# Estimates from a network trained on simulations for real and hypothetical materials (not first-principles results)

Within ML-r²SCAN and HSE06, BaGa2MgF8 [P-1] is found to have a birefringence δ of 0.07.

Within ML-r²SCAN, of the electrons alone, at long wavelengths, Cd3 Ir1 O6 [No. 13] is found to have a birefringence δ of 0.24.

Within ML-HSE06, F2 O2 Ta1 Tl1 [No. 14] is found to have a birefringence δ of 0.13.

O6 Pb1 Ra1 Ti2 [No. 186] was studied in ML-r²SCANh, of the electrons alone, at long wavelengths, where its birefringence δ equals 0.08.

Within ML-PBE0, of the electrons alone, at long wavelengths, Cu2Br3F13 [P-1] is found to have a birefringence δ of 0.69.

Cs1 Cu1 S8 Sc2 U1 [No. 15] was studied in ML-HSE06, where its birefringence δ equals 0.66.

F4 La2 O1 [No. 166] was studied in ML-r2SCAN, where its birefringence δ equals 0.03.

Sr2Si2As3P [C2] was studied in ML-r²SCANh, of the electrons alone, at long wavelengths, where its birefringence δ equals 0.19.